Predictions of a model fitted to DFT for materials that may not exist (not simulated directly):

Within ML-r2SCAN meta-GGA, MoAg5Cu2 (Pbam) is found to have an interband ε2 (0.75 eV) of 61. Within ML-r2SCAN meta-GGA, NaTe (P6222, #180) is found to have a cohesive energy of 2.48 eV/atom. Within ML-r2SCAN meta-GGA, Sc3Ru4Sn (Im-3m) is found to have an absorption of a small sphere in water (400 to 700 nm) of 11.9 μm²/μm³. Sr2Ca2Ni3B5 (P-6m2, #187) was studied in ML-r2SCAN meta-GGA, where its unscreened plasma energy of free electrons equals 3.22 eV. The (100) surface plane of CaNb5O8 (I4/m, #87) was studied in ML-r2SCAN meta-GGA, where its tensile surface stress averaged over directions equals 0.93 N/m. Within ML-r2SCAN meta-GGA, Zr2N (I41/amd, #141) is found to have a mean interband ε2 from 800 to 2500 nm of 33.9. CaB2O4 (Aea2, #41) was studied in ML-r2SCAN+rVV10, where its volume equals 9.42 Å³ per atom. Within ML-r2SCAN+rVV10, FrAg2Br3 (Cmcm, #63) is found to have a net moment of 0.000 μB per atom. Pu on Ag's site in AgGa2AsSe2 (I-4m2) (in the growth that favours it most) was studied in ML-r2SCAN+rVV10 with HSE06 band edges (remark: further charges may be stable), where its formation energy with Fermi level at valence band top (charge +1) equals 0.87 eV. Within ML-r2SCAN meta-GGA, Tb4Al33Ga11Ru4 (C2/m) is found to have an elastic constant (C44) of 63.6 GPa. Ca15Fe7Pd3Ru (Pbam, #55) was studied in ML-r2SCAN meta-GGA, where its reflectance (550 nm) equals 52.3 %. Within ML-r2SCAN meta-GGA, CdZn26S27 (F-43m, #216) is found to have a distance to the next conduction band of 0.72 eV.